Compound; Symmetry; Theory; Remark; Result
monoclinic C₁₀H₁₁Cl₂NO₂; P2/c, #13; ML-r²SCAN+rVV10; -; m_e* 6.0 m0
orthorhombic FeAsO₄; Cmmm, #65; ML-DFT-HSE06; -; high-frequency relative permittivity 4.80
P-62m TaN(10-11) on Fm-3m SrO(100), fit 2; -; ML-r²SCAN+rVV10 with HSE06 band edges; this method failed a lab check; n-SBH 1.41 eV
SiO₂(0001) (quartz structure)/Pb(111) interface; -; ML-r²SCAN+rVV10 with HSE06 band edges; -; n-SBH 1.85 eV